ML estimates.

When K2SrY6Se2O17 (P-62m) is calculated with ML-HSE06, the electronic contribution to the dielectric constant is 3.41. We ran ML-HSE06 on SbS2 (P21) and found that its electronic contribution to the dielectric constant is 9.4.